Surrogate-model predictions for materials that may not exist (not first-principles results).

[an ML model of the study of a defect (r²SCAN, against HSE06's band edges)] iron ditelluride [Pnnm], Mn dopant on a Fe site (remark: further charges may be stable): formation energy of the defect with the Fermi level at mid-gap, under growth conditions that favour it = 0.57 eV
[ML-r2SCAN] BaMg3Ga [P21/m]: bulk elastic modulus = 30.0 GPa
[ML-r²SCAN+rVV10] C16H12F3AsO3 [P-1]: effective mass of electrons = 7.6 m_e
[ML-r2SCAN] crystalline MoWN2 on amorphous SiO2 (remark: a learned potential made the glass; this method failed a lab check): effective work function = 4.44 eV
[ML-r2SCAN] VN2(0001) surface [P-3m1]: E_vac − E_F = 6.35 eV
[ML-HSE06] Ca5La2Si14N24 [Pc], N interstitial (remark: further charges may be stable): ε(+/0) − E_v = 1.23 eV
[ML-r²SCAN+rVV10] CaCu2Al(113) surface [Pmmm]: E_vac − E_F = 3.53 eV
[ML-r²SCAN+rVV10] Zn(10-10)–single-layer HfS2 interface: ideal work of separation (unrelaxed) = 0.43 J/m²